Meanwhile, the ML-estimated temperature of fusion of Cs7In3Te8 (P-1) is 1117 K.